Estimates from a network trained on simulations for known or invented materials (not simulated directly)

With ML-r²SCAN, we obtain for the (110) surface of monoclinic Cu2In2Sn (No. 15) an electron work function of 4.19 eV.
Calculations on the (131) surface of Zr2GePbSe2 (P4/m) with ML-PBEsol yield an electron work function of 4.19 eV.